orthorhombic Cu2Rh10Ca (space group Fmmm) was studied in ML-r2SCAN, where its predicted band gap Eg equals 0.00 eV. triclinic MoIn2O3 (space group P-1) was studied in ML-r2SCAN, where its predicted band gap Eg equals 0.00 eV. monoclinic CoMo2Nb8 (space group C2/m) was studied in ML-r2SCAN, where its predicted band gap Eg equals 0.00 eV. Within ML-r2SCAN, monoclinic Nb4Hf2C3As3 (space group C2/c) is found to have a predicted band gap Eg of 0.00 eV. rhombohedral AlZnPd2Zr4 (space group R-3m) was studied in ML-r2SCAN, where its predicted band gap Eg equals 0.00 eV. orthorhombic Mg2CuSe6 (space group Pnnm) was studied in ML-r2SCAN+rVV10, where its predicted band gap Eg equals 0.00 eV. trigonal HoGdRb2S4 (space group P-3m1) was studied in ML-r2SCAN+rVV10 (remark: 4f levels left out), where its predicted band gap Eg equals 2.66 eV. Within ML-r2SCAN, monoclinic MnSc5 (space group C2/m) is found to have a predicted band gap Eg of 0.00 eV. orthorhombic Pt2Ca (space group Cmcm) was studied in ML-r2SCAN, where its predicted band gap Eg equals 0.00 eV. Within ML-r2SCAN, monoclinic CuNbTaGe (space group P2_1/m) is found to have a predicted band gap Eg of 0.00 eV. Within ML-r2SCAN+rVV10, orthorhombic ordered Sr0.25Ca0.75Tl2Br8 (space group Pmmm) is found to have a predicted band gap Eg of 1.03 eV. monoclinic ScLiGe2Se4 (space group Cm) was studied in ML-r2SCAN, where its predicted band gap Eg equals 0.93 eV.